Surrogate-model predictions

Formula & Method & Remark & Work of separation per unit area [J m-2] \\
\hline
cubic CdS(110)/kesterite Cu$_{2}$ZnGeTe$_{4}$(100) interface & estimated r2SCAN+rVV10 & - & 0.5 \\
orthorhombic Cr$_{3}$C$_{2}$(101)/rock-salt TbTe(100) interface & estimated r2SCAN+rVV10 & - & 2.2 \\
tetragonal VNi$_{3}$(112)/hexagonal MnTe(10$\bar{1}$2) interface & estimated r2SCAN+rVV10 & this method failed a lab check: work of separation & 2.2 \\
Pm-3m Ba3SnO(110) on F-43m BP(110) & estimated r2SCAN+rVV10 & this method failed a lab check: work of separation & 1.1 \\
P63mc MoN(10-11) on Fd-3m SrPd2(110) & estimated r2SCAN+rVV10 & - & 2.7 \\
hexagonal CrSb(0001)/cubic NiAl(111) interface & estimated r2SCAN+rVV10 & - & 4.7 \\
rhombohedral RbDyO$_{2}$(10$\bar{1}$4)/cubic CeO$_{2}$(110) interface & estimated r2SCAN+rVV10 & - & 1.3 \\
bcc Mo(100)/tetragonal NbAs(101) interface & estimated r2SCAN+rVV10 & - & 4 \\
α2-Ti$_{3}$Al(20$\bar{2}$1)/bcc Ta(110) interface & estimated r2SCAN+rVV10 & - & 4.2 \\
orthorhombic CrB(021)/L10 MnPt(101) interface & estimated r2SCAN+rVV10 & - & 4.8 \\
hexagonal Ta$_{5}$N$_{6}$(0001)/hexagonal Ta$_{4}$AlC$_{3}$(0001) interface & estimated r2SCAN+rVV10 & - & 2.6 \\
Fm-3m Rh2P(111) on Pnma BaCu2S2(101) & estimated r2SCAN+rVV10 & this method failed a lab check: work of separation & 1.5 \\